Values estimated by a neural network for known or invented materials

compound & symmetry & case & theory & remark & result \\
\hline
orthorhombic ordered GaSb$_{0.125}$As$_{0.875}$ & Pmm2, orthorhombic & - & ML-DFT-r2SCAN & without LO-TO splitting & highest zone-center phonon 269 cm-1 \\
junction between In$_{0.6875}$Ga$_{0.3125}$As$_{0.8125}$P$_{0.1875}$ and ZnSTe (Te content 62.5%), strained to InP (001) & - & - & ML-HSE06+SOC & this method failed a lab check & electron barrier from the first layer into the second 0.9 eV \\
amorphous N59C17B11Si13 at 2.367 g/cm³ & - & - & ML-DFT-r2SCAN & a learned potential made the glass & static dielectric constant 6.2 \\
(110)-oriented cubic CuBaP surface & P2$_{1}$3, cubic & - & ML-r²SCAN+rVV10 & - & surface energy 0.8 J/m2 \\
orthorhombic ordered Y$_{3}$Al$_{3}$Si$_{1.5}$Ge$_{0.5}$ & Cmcm, orthorhombic & - & ML-DFT-r2SCAN & - & plasma frequency 2.7 eV \\
bilayer GaSiI3 & - & - & ML-r²SCAN+rVV10 & this method failed a lab check & work of separation 0.20 J/m² \\
monoclinic Rb$_{2}$Se$_{2}$O$_{7}$ & P2/c, monoclinic & - & ML-DFT-r2SCAN & - & predicted band gap 4.0 eV \\
monoclinic GaPb$_{2}$O$_{3}$ & P2$_{1}$/c, monoclinic & - & ML-DFT-r2SCAN & - & predicted band gap 1.5 eV \\
Ta4TiZn3B & C2/c & (001) surface & ML-DFT-r2SCAN & - & surface energy 2.3 J/m2 \\
Ag13CrGe3S16 & I-42m & - & ML-DFT-r2SCAN & - & bulk modulus 58 GPa \\
triclinic Ca$_{4}$Ti$_{4}$GePt$_{3}$S$_{20}$ & P1, triclinic & - & ML-DFT-r2SCAN & - & shear modulus 21 GPa \\
amorphous 43.9TeO$_{2}$·27.6ZrO$_{2}$·26.5MgO·2Ga$_{2}$O$_{3}$ & - & - & ML-r²SCAN+rVV10 & a learned potential made the glass & Young's modulus 73 GPa \\
I$\bar{4}$2m Cu$_{2}$CdGeTe$_{4}$(001)/P4/nmm BiOBr(001) heterointerface & - & - & ML-r²SCAN+rVV10 with HSE06 band edges & - & valence offset (film less substrate) 3.1 eV \\
monoclinic AgSr$_{2}$F$_{7}$ & C2, monoclinic & - & ML-r²SCAN+rVV10 & - & bulk modulus 61 GPa \\
monoclinic ScNbO$_{4}$ (scandium niobate) & C2/c, monoclinic & neutral $\mathrm{Va_{O}}$ center, μ_O at the O-rich limit & ML-DFT-r2SCAN & - & formation energy 5.9 eV \\
junction between BaTi$_{0.5}$Ge$_{0.5}$O$_{3}$ and La$_{0.5}$Bi$_{0.5}$Ga$_{0.25}$Sc$_{0.75}$O$_{3}$, strained to Ba$_{0.5}$Pb$_{0.5}$Sn$_{0.5}$Ti$_{0.5}$O$_{3}$ (001) & - & - & an ML model of a dielectric-dependent hybrid+SOC & this method failed a lab check & electron barrier from the first layer into the second 0.5 eV \\
1L WSe$_{2}$ contacted by AuAl$_{2}$(111) & - & - & ML-r²SCAN+rVV10 with HSE06 band edges & this method failed a lab check & electron barrier 0.7 eV \\
tetragonal Sc$_{3}$PrLa$_{2}$Sr$_{4}$O$_{13}$ & I4$_{1}$/a, tetragonal & - & ML-PBE0 & - & electronic permittivity 3.8 \\
In0.1875Ga0.8125Sb/InAs0.8125Sb0.1875 on AlP0.125Sb0.875(001) & - & - & ML-HSE06+SOC & this method failed a lab check & hole barrier from the first layer into the second 0.5 eV \\
orthorhombic MgSnN$_{2}$ (magnesium tin nitride) & Pmc2$_{1}$, orthorhombic & - & ML-DFT-r2SCAN & - & mean lattice thermal conductivity with one isotope of each element at 300 K by the Boltzmann equation in r2SCAN 71 W/(m K) \\
Tc$_{3}$Ti gate on a-HfO$_{2}$, with 4.5 interfacial O atoms per nm² & - & - & ML-DFT-r2SCAN & a learned potential made the glass & unrelaxed work of separation 3.4 J/m² \\
F-43m TiCoSb(110) on P-1 CaGe2O5(100) & - & - & ML-r²SCAN+rVV10 & this method failed a lab check & work of separation 2.0 J/m² \\
tetragonal Bi$_{6}$Sn$_{6}$Y$_{5}$La$_{15}$ & P4/m, tetragonal & - & ML-r²SCAN+rVV10 & - & shear modulus 31 GPa \\
tetragonal Pd$_{9}$Ta$_{2}$Ga & I$\bar{4}$2m, tetragonal & - & ML-DFT-r2SCAN & - & formation energy -0.4 eV/atom \\
rhombohedral BeBaO$_{2}$ & R$\bar{3}$c, rhombohedral & $\mathrm{Ne_{i}}$ center & an ML model of the study of a defect (r²SCAN, against HSE06's band edges) & further charges may be stable & defect's formation energy in mid-gap, under the growth that favours it 1.1 eV \\
amorphous Si57Sn43 oxide & - & - & ML-r²SCAN with HSE06's shift & a learned potential made the glass; this method failed a lab check & predicted Tauc gap 3.8 eV \\
tetragonal CuLuO$_{4}$ & I4$_{1}$md, tetragonal & - & ML-r²SCAN+U+rVV10 & - & formation energy -1.7 eV/atom \\
monoclinic In$_{3}$Be$_{2}$Cu$_{5}$Y$_{2}$ & C2/m, monoclinic & - & ML-DFT-r2SCAN & - & predicted band gap 0.0 eV \\
cubic MgIn$_{2}$O$_{4}$ (magnesium indium oxide) & F$\bar{4}$3m, cubic & - & ML-r²SCAN, quasi-harmonic to first order & - & mean linear thermal expansion at 300 K by r2SCAN 6 10⁻⁶/K \\
P6$_{2}$22 NbSi$_{2}$(10$\bar{1}$0)/Fm$\bar{3}$m LuS(100) stack & - & - & ML-r²SCAN+rVV10 & this method failed a lab check & work of separation 2.1 J/m² \\
(100)-oriented cubic PtCaSb surface & F$\bar{4}$3m, cubic & - & ML-r²SCAN+rVV10 & - & work function 4.0 eV \\
rhombohedral PbSr$_{7}$I$_{14}$Br$_{2}$ & R3, rhombohedral & - & ML-r²SCAN+rVV10 & without LO-TO splitting & highest zone-center phonon 148 cm-1 \\